compound; symmetry; case; functional; result
BAsO4; P21/c, No. 14; (001) slab; ML-r²SCAN; DFT-r2SCAN CH3 adsorption energy 0.93 eV
FrMgH3; P63/mmc; -; ML-HSE06; estimated E_gap 3.67 eV
HfGa2 contact on diamond (001); -; -; ML-r²SCAN; interface energy per unit area 3.75 J m-2
SiTl3; Pm-3m; -; ML-GGA-PBEsol; intrinsic resistivity at 300 K 26.7 μΩ cm